Machine-learning estimates, not calculations

Co2MnSi(110) (Fm-3m)/Nd(0001) (P6_3/mmc) / ML-estimated r2SCAN+rVV10 / work of separation 2.98 J/m²
CuAu(101) bonded to Al2O3(0001) (corundum structure) / ML-estimated r2SCAN+rVV10 (remark: this method failed a lab check: a work of adhesion's change between two substrates) / work of separation 1.19 J/m²
Fd-3m YNi2(111) on Fm-3m ZrO2(110) / ML-estimated r2SCAN+rVV10 (remark: this method failed a lab check: work of separation) / work of separation 2.35 J/m²
CrB(111) (Cmcm)/MoSi2(001) (I4/mmm) / ML-estimated r2SCAN+rVV10 / work of separation 3.54 J/m²